Neural-network predictions for known or invented materials (not first-principles results).

| formula | space group | system | theory | remark | result |
|---|---|---|---|---|---|
| CoAl(110) on SnO2(110) (rutile structure) | - | - | ML-r²SCAN+rVV10 with HSE06 band edges | - | n-type barrier height -0.31 eV |
| YNaO3 | Pnma | - | ML-HSE06 | - | high-frequency dielectric constant 3.08 |
| tetragonal Pt2AuAl | P4/mbm, #127 | (1 0 0) facet | ML-r²SCAN | - | work function 4.98 eV |
| amorphous Sb23Te36Se41 | - | - | ML-r²SCAN+rVV10 | a learned potential made the glass | formation energy E_f -0.04 eV per atom |
| Ru(0001) on NaF(001) (rock salt structure) | - | - | ML-r²SCAN+rVV10 with HSE06 band edges | - | n-type barrier height 4.35 eV |
| Ga0.5Al0.5N/In0.3125Al0.25Ga0.4375N heterojunction, strained to GaN (0001) | - | - | ML-HSE06 + spin-orbit coupling | this method failed a lab check | VBM of Al0.5Ga0.5N relative to In0.3125Al0.25Ga0.4375N -0.48 eV |
| interface between Nb3W and a-HfO2 | - | - | ML-r²SCAN | a learned potential made the glass | unrelaxed work of adhesion 3.12 J m⁻² |
| Cd(0001)/zircon-structured ZrSiO4(101) interface | - | - | ML-r²SCAN+rVV10 | this method failed a lab check | work of interfacial separation per unit area 0.79 J m⁻² |
| monoclinic Er2TiS5 | P21/m, #11 | selenium incorporated on the sulfur sublattice, at the defect's most favorable μ limit | ML-r²SCAN+rVV10 with HSE06 band edges | further charges may be stable | defect formation energy E^f for a mid-gap Fermi level 0.24 eV |
| tetragonal RbMgSiOF5 | P42/nnm, #134 | - | ML-HSE06 | - | ΔE_f -3.31 eV per atom |
| amorphous Ge23Si20As31Sb26 | - | - | ML-r²SCAN+D3 | a learned potential made the glass | predicted energy gap excluding band tails 1.23 eV |
| amorphous B48N47H5 at 2.595 g/cm³ | - | - | ML-r²SCAN | a learned potential made the glass | zero-frequency dielectric constant 7.40 |